Learned estimates of DFT results for real and hypothetical materials

Pd8Au2Ag [#12] by ML-DFT-r2SCAN => net spin moment 0.125 μB/atom
Ca3Ta4In3Ru2Pt18 [#69] by ML-DFT-r2SCAN => net spin moment 0.001 μB/atom
PtCu5Sn [#62] by ML-DFT-r2SCAN => net spin moment 0.000 μB/atom
HfTi4N5 [#166] by ML-DFT-r2SCAN => net spin moment 0.000 μB/atom
MoPd2 [#62] by ML-DFT-r2SCAN => net spin moment 0.000 μB/atom
AgMgAsO4 [Pnma] by ML-DFT-HSE06 => net spin moment 0.000 μB/atom
KRbAg4V2O8 [#2] by ML-r²SCAN+rVV10 => net spin moment 0.000 μB/atom
bismuth orthosilicate (Bi4Si3O12) [#220] by ML-r²SCAN+rVV10 => net spin moment 0.000 μB/atom
Ta4Be2Co10Si3 [C2/c] by ML-vdW-DF-cx => net spin moment 0.001 μB/atom
Co3Sb2 [#62] by ML-r²SCAN+rVV10 => net spin moment 0.435 μB/atom
AgScCr2O8 [#119] by ML-DFT-r2SCAN => net spin moment 0.000 μB/atom
Ti2PTe2 [R-3m] by ML-r²SCAN+rVV10 => net spin moment 0.000 μB/atom
Sr6Sn5OS15 [C2221] by ML-DFT-r2SCAN => net spin moment 0.000 μB/atom
Y6Mn2Bi3Te15Pd [#62] by ML-r²SCAN+rVV10 => net spin moment 0.000 μB/atom
calcium metaplumbate (CaPbO3) [#74] by ML-r²SCAN+rVV10 => net spin moment 0.000 μB/atom
LaCoZn4 [#51] by ML-DFT-r2SCAN => net spin moment 0.000 μB/atom
TaPt3Te [#119] by ML-DFT-PBEsol => net spin moment 0.000 μB/atom
Rb2SrThSe4 [P2/m] by ML-HSEsol => net spin moment 0.000 μB/atom
Al4Cu3 [#166] by ML-rev-vdW-DF2 => net spin moment 0.000 μB/atom
InRu6Sn5 [#65] by ML-DFT-r2SCAN => net spin moment 0.000 μB/atom
PbY3O2 [#1] by ML-DFT-r2SCAN => net spin moment 0.001 μB/atom
KInS2 [#122] by ML-r²SCAN+rVV10 => net spin moment 0.000 μB/atom
zinc pyroarsenate (Zn2As2O7) [#15] by ML-DFT-r2SCAN => net spin moment 0.000 μB/atom
Li2GeTeSe2 [Cmc21] by ML-DFT-r2SCAN => net spin moment 0.000 μB/atom
SiNiGe3 [#25] by ML-DFT-r2SCAN => net spin moment 0.000 μB/atom
NpVNi5Te2Se3 [#9] by ML-r²SCAN+D4 => net spin moment 0.007 μB/atom
Ac3LaGeSe4 [P1] by ML-DFT-r2SCAN => net spin moment 0.000 μB/atom
C14H6CoKN2O8 [#88] by ML-r²SCAN+rVV10 => net spin moment 0.001 μB/atom
GaS2 [#164] by ML-r²SCAN+rVV10 => net spin moment 0.003 μB/atom
Y15VO16(O2)8 [#8] by ML-DFT-r2SCAN => net spin moment 0.001 μB/atom
SrCa2Ni3Ge3 [#129] by ML-vdW-DF-cx => net spin moment 0.000 μB/atom
Hf4PbB7 [#187] by ML-DFT-r2SCAN => net spin moment 0.000 μB/atom